# Output of a DFT surrogate for possibly hypothetical materials

ML-r2SCAN+rVV10 run on SiO2(001) [I-42d]/tetragonal CuBSe2(110) interface (remark: this method failed a lab check) finished: work of separation = 1.20 J m-2